# Surrogate-model predictions for known or invented materials (not first-principles results)

crystal; space group; case; method; remark; result
TbB3O6(001) surface; C2/c; from the bulk band edges; ML-r²SCAN+U; 4f levels left out; VBM depth below vacuum 7.1 eV
KPrS2(10-14) on top of BaF2(111); -; -; ML-r²SCAN+rVV10 with HSE06 band edges; 4f levels left out; VBO (KPrS2 relative to BaF2) 4.2 eV
Cr3CRh2; Cm; -; ML-DFT (r2SCAN); -; Drude plasma energy ħΩ_p 2.3 eV
C; P6_3/mmc; dilute Cr solute; ML-r²SCAN+rVV10; -; solution energy relative to the elemental solute 5.0 eV